Surrogate-model predictions

N migration by the interstitial mechanism in HfO2 (P21/c) (monoclinic, charge +3) was studied in surrogate r²SCAN, where its migration barrier equals 1.86 eV.
An interstitial hydrogen atom next to gold substituting for carbon in 3C-silicon carbide (F-43m) was studied in surrogate HSE06 (remark: shallow levels aren't counted), where its charge-state transition level (0/-1) referenced to the VBM equals 1.45 eV.